These calculated values have been blurred a little, so none is exact

{"compound": "polar orthorhombic hafnium dioxide", "space_group": "Pca2_1, no. 29", "system": "F diffusing interstitially, singly negative", "method": "approximate r²SCAN", "migration energy along [1 0 0] [eV]": 0.79}